* single-layer PtS2 contacted by AuAl2(111): ML-r²SCAN+rVV10 with HSE06 band edges (remark: this method failed a lab check) electron barrier height 1.02 eV
* single-layer PdSe2 contacted by Cd(10-10): ML-r²SCAN+rVV10 with HSE06 band edges (remark: this method failed a lab check) electron barrier height 0.66 eV
* single-layer Bi2Te3 contacted by Mo(110): ML-r²SCAN+rVV10 with HSE06 band edges (remark: this method failed a lab check) electron barrier height -0.68 eV
* single-layer SnS contacted by Mo(100): ML-r²SCAN+rVV10 with HSE06 band edges (remark: this method failed a lab check) electron barrier height 0.81 eV
* single-layer PtTe2 contacted by NbC(100): ML-r²SCAN+rVV10 with HSE06 band edges (remark: this method failed a lab check) electron barrier height 0.50 eV
* single-layer h-BN contacted by Mo(111): ML-r²SCAN+rVV10 with HSE06 band edges (remark: this method failed a lab check) electron barrier height 1.89 eV
* single-layer PtTe2 contacted by NiAl(110): ML-r²SCAN+rVV10 with HSE06 band edges (remark: this method failed a lab check) electron barrier height 0.86 eV
* monolayer ZrSe2 on Ir(111): ML-r²SCAN+rVV10 with HSE06 band edges (remark: this method failed a lab check) electron barrier height 0.47 eV
* monolayer SnSe2 on MoSi2(110): ML-r²SCAN+rVV10 with HSE06 band edges (remark: this method failed a lab check) electron barrier height 0.10 eV
* monolayer ZrNCl on Fe(110): ML-r²SCAN+rVV10 with HSE06 band edges (remark: this method failed a lab check) electron barrier height 0.07 eV
* single-layer InSe contacted by TaSe2: ML-r²SCAN+rVV10 with HSE06 band edges (remark: this method failed a lab check) electron barrier height 1.41 eV
* single-layer MoS2 contacted by AuAl2(111): ML-r²SCAN+rVV10 with HSE06 band edges (remark: this method failed a lab check) electron barrier height 0.49 eV
* single-layer MoS2 contacted by Ru(11-20): ML-r²SCAN+rVV10 with HSE06 band edges (remark: this method failed a lab check) electron barrier height 0.95 eV
* single-layer HfSe2 contacted by TaS2: ML-r²SCAN+rVV10 with HSE06 band edges (remark: this method failed a lab check) electron barrier height 1.14 eV
* monolayer WSSe (Se side down) on AuAl2(111): ML-r²SCAN+rVV10 with HSE06 band edges (remark: this method failed a lab check) electron barrier height 0.86 eV
* single-layer SnS2 contacted by HfTe2: ML-r²SCAN+rVV10 with HSE06 band edges (remark: this method failed a lab check) electron barrier height 0.26 eV
* single-layer phosphorene contacted by AuAl2(111): ML-r²SCAN+rVV10 with HSE06 band edges (remark: this method failed a lab check) electron barrier height 0.42 eV
* single-layer WSSe (Se side down) contacted by Rh(111): ML-r²SCAN+rVV10 with HSE06 band edges (remark: this method failed a lab check) electron barrier height 1.14 eV
* single-layer α-In2Se3 (tetrahedral In down) contacted by 1T-TaSe2: ML-r²SCAN+rVV10 with HSE06 band edges (remark: this method failed a lab check) electron barrier height 0.92 eV
* single-layer PtSe2 contacted by NiSi2(110): ML-r²SCAN+rVV10 with HSE06 band edges (remark: this method failed a lab check) electron barrier height 0.82 eV
* single-layer TiS3 contacted by Mo(110): ML-r²SCAN+rVV10 with HSE06 band edges (remark: this method failed a lab check) electron barrier height -0.07 eV
* monolayer BiOBr on Au(100): ML-r²SCAN+rVV10 with HSE06 band edges (remark: this method failed a lab check) electron barrier height -0.20 eV
* single-layer HfS2 contacted by Ir(110): ML-r²SCAN+rVV10 with HSE06 band edges (remark: this method failed a lab check) electron barrier height 0.60 eV
* single-layer h-BN contacted by Nb2CS2: ML-r²SCAN+rVV10 with HSE06 band edges (remark: this method failed a lab check) electron barrier height 3.98 eV